ML-r2SCAN+rVV10 with HSE06 band edges gives CoAl(110) bonded to SrF2(111) (fluorite structure) an n-type SBH of 3.18 eV.
ML-r2SCAN+rVV10 with HSE06 band edges predicts that Ni(111) bonded to CaTiO3(001) (orthorhombic perovskite structure) has an n-type SBH of 0.29 eV.
ML-r2SCAN+rVV10 with HSE06 band edges predicts that Au(001) bonded to Hf-terminated SrHfO3(010) (orthorhombic perovskite structure) has an n-type SBH of 3.12 eV.
ML-r2SCAN+rVV10 with HSE06 band edges gives NiAl(110) bonded to ZnO(10−10) (wurtzite structure) an n-type SBH of -0.05 eV.
ML-r2SCAN+rVV10 with HSE06 band edges predicts that La(111) bonded to BaO(001) (rock salt structure) has an n-type SBH of 0.03 eV.
ML-r2SCAN+rVV10 with HSE06 band edges gives Ru(0001) bonded to La2SiO5(100) (X1 oxyorthosilicate structure) an n-type SBH of 2.78 eV.
ML-r2SCAN+rVV10 with HSE06 band edges predicts that W(110) bonded to Li3PO4(010) (lithiophosphate structure) has an n-type SBH of 3.84 eV.
ML-r2SCAN+rVV10 with HSE06 band edges predicts that Rh(001) bonded to Ga2O3(01−12) (corundum structure) has an n-type SBH of 1.62 eV.
ML-r2SCAN+rVV10 with HSE06 band edges predicts that Mo(110) bonded to BaO-terminated BaZrO3(001) (cubic perovskite structure) has an n-type SBH of 1.01 eV.
ML-r2SCAN+rVV10 with HSE06 band edges gives Cu(001) bonded to CaTiO3(100) (orthorhombic perovskite structure) an n-type SBH of 0.18 eV.
ML-r2SCAN+rVV10 with HSE06 band edges predicts that Ir(001) bonded to SrMoO4(112) (scheelite structure) has an n-type SBH of 1.53 eV.
ML-r2SCAN+rVV10 with HSE06 band edges gives Rh(111) bonded to Zr-terminated CaZrO3(010) (orthorhombic perovskite structure) an n-type SBH of 2.71 eV.
ML-r2SCAN+rVV10 with HSE06 band edges gives CuZn(110) on SrMoO4(112) (scheelite structure) an n-type SBH of 1.05 eV.
ML-r2SCAN+rVV10 with HSE06 band edges predicts that Au(001) bonded to ScN(001) (rock salt structure) has an n-type SBH of 0.15 eV.
ML-r2SCAN+rVV10 with HSE06 band edges predicts that Ir(111) bonded to HfGeO4(112) (scheelite structure) has an n-type SBH of 3.15 eV.
ML-r2SCAN+rVV10 with HSE06 band edges gives Cu(111) bonded to TiO2(100) (rutile structure) an n-type SBH of 0.28 eV.
ML-r2SCAN+rVV10 with HSE06 band edges predicts that Tl(0001) on Al2O3(100) (β-gallia structure) has an n-type SBH of 2.12 eV.
ML-r2SCAN+rVV10 with HSE06 band edges predicts that Sc(0001) bonded to Hf-terminated SrHfO3(010) (orthorhombic perovskite structure) has an n-type SBH of 1.13 eV.
ML-r2SCAN+rVV10 with HSE06 band edges predicts that TiAl(101) bonded to NaF(110) (rock salt structure) has an n-type SBH of 1.87 eV.
ML-r2SCAN+rVV10 with HSE06 band edges predicts that Hf(0001) on GeO2(101) (rutile structure) has an n-type SBH of 0.39 eV.
ML-r2SCAN+rVV10 with HSE06 band edges predicts that CuZn(110) bonded to CaMoO4(001) (scheelite structure) has an n-type SBH of 0.60 eV.
ML-r2SCAN+rVV10 with HSE06 band edges predicts that Al3Sc(111) bonded to LiNbO3(11−20) (lithium niobate structure) has an n-type SBH of 0.63 eV.
ML-r2SCAN+rVV10 with HSE06 band edges gives Mo(110) bonded to B2O3(01−11) (trigonal boria structure) an n-type SBH of 3.25 eV.
ML-r2SCAN+rVV10 with HSE06 band edges gives Ir(111) on Si2N2O(010) (sinoite structure) an n-type SBH of 4.55 eV.